Surrogate-model predictions

Calculations on Pb(111) on LiYF4(112) with estimated r2SCAN+rVV10 (remark: this method failed a lab check: a work of adhesion's change between two substrates) yield a work of separation of 0.26 J/m².